In place of calculations or measurements, all entries below give a machine-learned model's estimate of what the named method would yield. Some random noise has been added.

Checked the surrogate r2SCAN segregation energy (energy change on moving the dopant from inside the semiconductor to its most stable interface site) for the Li_i defect at the Ga (α-gallium)/Si(001) interface (remark: an idealized interface) and got -0.4 eV.
The surrogate r2SCAN functional places the interface segregation energy (referenced to the dopant inside the semiconductor, negative if the best interface site attracts it) for an interface between Zr2Ag and Si(001) containing an extra cobalt atom between lattice sites (remark: an idealized interface) at about -2.4 eV.
The surrogate r2SCAN value of the best-site segregation energy (interface minus semiconductor interior) for a substitutional antimony atom at the interface of Sb on Ge(001) (remark: an idealized interface) is -0.4 eV.
The surrogate r2SCAN functional places the segregation energy (negative when the best interface site is more stable than a site inside the semiconductor) for the Re/SiGe(110) interface with substitutional bismuth on the Si site (remark: an idealized interface) at about -1.35 eV.
Property: dopant segregation energy; system: the Os (hcp)/Si(001) heterointerface hosting sulfur substituting for Si (remark: an idealized interface); surrogate r2SCAN value: -2.5 eV.
With the surrogate r2SCAN functional, the interfacial dopant segregation energy for manganese at an interstitial site at the Lu5Si3/Ge(001) interface (remark: an idealized interface) works out to -3.3 eV.
Method: surrogate r2SCAN; property: solute segregation energy (energy with the dopant at its preferred interface site less that with it in the semiconductor); structure: interstitial zinc at the interface between Na and SiGe(110) (remark: an idealized interface); value: -1.47 eV.
The entry for a single nitrogen interstitial in the interfacial region of Os/Si(001) (remark: an idealized interface) records the surrogate r2SCAN segregation energy per dopant atom as about -2.56 eV.
